These calculated values have been blurred a little, so none is exact

formula  symmetry  system  method  energy barrier for migration along [0 0 1] [eV]
GeO2  P3121  Zr migration by the interstitial mechanism, α-quartz, charge +4  approximate r2SCAN  0.91